Estimates for ideal, clean interfaces

Crystal	Method	Remark	Work of separation [J/m²]
Sc₂Te₃(001) [Fddd] covered by Co₂B(101) [I4/mcm]	surrogate r2SCAN+rVV10	this method failed a lab check: work of separation	1.41
I41/a CaWO4(112) on Fd-3m Si(111)	surrogate r2SCAN+rVV10	-	1.19
BiVO₄(111̄) [C2/c] covered by Mo(110) [Im3̄m]	surrogate r2SCAN+rVV10	this method failed a lab check: work of separation	1.9
Pm-3m SrHg(110) on Pbam Y4C5(100)	surrogate r2SCAN+rVV10	-	1.2
BaAl₂Te₄(100) [P4/nbm] covered by AuSn(101̄1) [P6₃/mmc]	surrogate r2SCAN+rVV10	this method failed a lab check: work of separation	0.45
R32 Ni3S2(21-31) on P4/mbm Mo3B2(201)	surrogate r2SCAN+rVV10	-	2.58
TiRu(111) [Pm3̄m] covered by ZrSi₂(010) [Cmcm]	surrogate r2SCAN+rVV10	-	5.15
SrAgP(0001) [P6₃/mmc] covered by PdCu₃(111) [Pm3̄m]	surrogate r2SCAN+rVV10	this method failed a lab check: work of separation	1.79
Ta₂Si(112) (CuAl2 type) covered by Ca(001)	surrogate r2SCAN+rVV10	this method has passed no lab check, and failed one on pairs that react	2.18
BaTiO₃(010) [Amm2] covered by YSi₂(101̄1) [P6/mmm]	surrogate r2SCAN+rVV10	this method failed a lab check: work of separation	1.26
Fm-3m AgCl(110) on P63/mmc CaIn2P2(0001)	surrogate r2SCAN+rVV10	-	1.17
TaP(001) [I4₁md] covered by VIr₃(110) [Pm3̄m]	surrogate r2SCAN+rVV10	-	5.45
ThGe(100) [Fm3̄m] covered by Ag₂F(101̄0) [P3̄m1]	surrogate r2SCAN+rVV10	-	2.23
CuAu(101) on ZrC(110) (rock salt structure)	surrogate r2SCAN+rVV10	this method has passed no lab check, and failed one on pairs that react	3.49
Cmc21 WP2(021) on Pnnm Zr2Se(010)	surrogate r2SCAN+rVV10	-	2.76
Al₂O₃(0001) [R3̄c] covered by SmRh(100) [Pm3̄m]	surrogate r2SCAN+rVV10	this method failed a lab check: work of separation	2.17
Im-3m Ta(100) on Pnma HfSi(210)	surrogate r2SCAN+rVV10	-	3.43
Zr(0001) on ZnGa2O4(001) (spinel structure)	surrogate r2SCAN+rVV10	this method failed a lab check: a work of adhesion's change between two substrates	2.89
PtSn(101̄0) [P6₃/mmc] covered by NbP(101) [I4₁md]	surrogate r2SCAN+rVV10	-	1.83
Fddd Sc2S3(001) on Fm-3m NaI(110)	surrogate r2SCAN+rVV10	-	0.47
I41md TaAs(101) on Pm-3n V3Ge(111)	surrogate r2SCAN+rVV10	-	3.89
CaZnF₄(101) [I4₁/a] covered by NiSb₂(010) [Pnnm]	surrogate r2SCAN+rVV10	this method failed a lab check: work of separation	0.41
LuMg(110) [Pm3̄m] covered by Ru(0001) [P6₃/mmc]	surrogate r2SCAN+rVV10	-	3.86
KNdS₂(101̄4) [R3̄m] covered by LaRh(010) [Cmcm]	surrogate r2SCAN+rVV10	this method failed a lab check: work of separation	0.78
CuAl(101̄) [C2/m] covered by Ru(101̄1) [P6₃/mmc]	surrogate r2SCAN+rVV10	-	4.37
LaTaO₄(001) [P2₁/c] covered by GaN(110) [F4̄3m]	surrogate r2SCAN+rVV10	-	1.28
Ti₃Se₄(101̄0) [P6₃/m] covered by Co₂MnSn(110) [Fm3̄m]	surrogate r2SCAN+rVV10	-	1.73
Fm-3m Rh(111) on P4/mmm K2PtCl4(100)	surrogate r2SCAN+rVV10	this method failed a lab check: work of separation	0.46
Fd-3m NdPt2(100) on Pm-3m CuAu3(100)	surrogate r2SCAN+rVV10	-	3.09
NdGa₂(0001) [P6/mmm] covered by HfB₁₂(100) [Fm3̄m]	surrogate r2SCAN+rVV10	-	3.45
Fm-3m Ir2P(110) on I4/mcm Ni2B(211)	surrogate r2SCAN+rVV10	-	3.93
MgSe(100) [Fm3̄m] covered by ScTe(101̄1) [P6₃/mmc]	surrogate r2SCAN+rVV10	this method failed a lab check: work of separation	0.7